| Compound | Symmetry | System | Functional | Lattice thermal conductivity κ$_l$ in the absence of isotopic disorder [W/m-K] |
|---|---|---|---|---|
| Co(SeO$_4$)F | P-1 | temp. 300 K | ML-r²SCAN+U | 4 |